ML-r2SCAN meta-GGA gives AuSi3 on HfO2 (remark: a learned potential made the glass) an unrelaxed Wad of 2.09 J m-2.
ML-HSE06 + spin-orbit coupling predicts that the InAsP (P content 25%)/In0.125Al0.4375Ga0.4375Sb interface grown on In0.25Al0.75Sb(110) (remark: this method failed a lab check) has a VBM of InAs0.75P0.25 relative to In0.125Al0.4375Ga0.4375Sb of -0.39 eV.
ML-r2SCAN+rVV10 predicts that Sr0.85La0.15O0.92N0.1 glass (remark: a learned potential made the glass) has an E_form of -2.73 eV atom⁻¹.
ML-r2SCAN+rVV10 predicts that Al3 In9 S4 Se6 [I-4] has an electron effective mass of 0.52 mₑ.
ML-r2SCAN+rVV10 predicts that amorphous Zr86Ni14 oxide (remark: a learned potential made the glass) has an E_form of -3.49 eV atom⁻¹.
an ML model of a dielectric-dependent hybrid + spin-orbit coupling gives the β-Al1.5In0.25Ga0.25O3/β-(Al0.375Ga0.625)2O3 interface grown on β-Al1.25Ga0.75O3(−201) (remark: this method failed a lab check) a CBM of β-Al0.75Ga1.25O3 relative to β-Al1.5In0.25Ga0.25O3 of -0.36 eV.
ML-r2SCAN meta-GGA gives amorphous Hf52Nb28La11Y9 oxide (remark: a learned potential made the glass) a dielectric constant κ (static) of 20.9.
ML-r2SCAN meta-GGA predicts that Al4 Cu3 Ni1 [Im-3m] has a predicted band-gap energy of 0.00 eV.
ML-r2SCAN+rVV10 predicts that the Pd (111)–1L α-In2Se3 (tetrahedral In down) interface has a work per unit area to rigidly separate the interface of 1.19 J m-2.
ML-r2SCAN with HSE06 band edges predicts that an InP3/Ge (001) Schottky junction (remark: this method failed a lab check) has an n-type barrier height of 0.44 eV.
ML-r2SCAN and r2SCAN+rVV10 gives Ag1 Nb1 Rb2 S4 [Fddd] a high-frequency dielectric constant of 4.01.
ML-r2SCAN meta-GGA gives Au8 Mg2 Ti1 [Fm-3m] a predicted band-gap energy of 0.00 eV.
ML-r2SCAN+rVV10 with HSE06 band edges predicts that the Sr2Nb2O7 (010) [Cmc2_1]/SrZrO3 (110) [Pm-3m] heterointerface, coincidence cell 2 has a VBM of Sr2Nb2O7 relative to SrZrO3 of -0.88 eV.
ML-HSE06 hybrid DFT predicts that Cl replacing S in Cu1 P1 S5 Ta1 [P-1] (remark: further charges may be stable) has an ε(0/+) − Ev of 0.78 eV.
ML-r2SCAN+rVV10 with HSE06 band edges predicts that Te vacancy in KInSiTe4 [I222] (in the growth that favours it most) (remark: further charges may be stable) has an E_form (EF at midgap) of 1.47 eV.
ML-r2SCAN+rVV10 with HSE06 band edges predicts that a film of YSb (100) [Fm-3m] on CaO2H2 (0001) [P-3m1] (remark: this method failed a lab check) has an n-type barrier height of 2.39 eV.